Learned estimates of DFT results for real and hypothetical materials

ML-HSE06 with spin–orbit coupling run on Ge/Al0.8125Ga0.1875P heterojunction (substrate: GaAs(110)) finished: estimated second layer's gap = 2.0 eV
ML-HSE06 with spin–orbit coupling run on In0.125Al0.1875Ga0.6875As/Al0.5Ga0.5As0.4375Sb0.5625 heterojunction (substrate: InP(001)) finished: estimated second layer's gap = 1.4 eV
ML-HSE06 with spin–orbit coupling run on In0.6875Ga0.3125As0.5625P0.4375/MgS0.375Se0.625 on InP(001) finished: estimated second layer's gap = 3.7 eV
ML-HSE06 with spin–orbit coupling run on Al0.25Ga0.75As0.375P0.625/GaAs heterojunction (substrate: AlAs(110)) finished: estimated second layer's gap = 1.3 eV
ML-HSE06 with spin–orbit coupling run on AlAs0.5625Sb0.4375/CdS0.625Se0.375 heterojunction (substrate: InP(110)) finished: estimated second layer's gap = 1.7 eV
ML-HSE06 with spin–orbit coupling run on GaAs/In0.6875Al0.3125As0.75Sb0.25 heterojunction (substrate: Ge(110)) finished: estimated second layer's gap = 0.60 eV
ML-HSE06 with spin–orbit coupling run on In0.625Ga0.375As0.6875P0.3125/In0.8125Al0.1875As0.75P0.25 heterojunction (substrate: GaAs(001)) finished: estimated second layer's gap = 1.0 eV
ML-HSE06 with spin–orbit coupling run on In0.75Ga0.25As/In0.125Al0.875As0.625Sb0.375 heterojunction (substrate: InAs0.4375P0.5625(110)) finished: estimated second layer's gap = 1.5 eV